## film of TlF (100) (Pbcm) on AlP (100) (F$\bar{4}$3m)
ML-r²SCAN+rVV10 with HSE06 band edges results
valence band discontinuity ΔE$_v$ (positive if higher in TlF): -1.6 eV

## orthorhombic Na$_3$AgO$_2$ (sodium silver oxide) (space group Ibam), Cd-on-Ag substitution, in the growth that favours it most
ML-r²SCAN with HSE06 band edges results
remark: further charges may be stable
formation energy with the Fermi level at midgap: 1.2 eV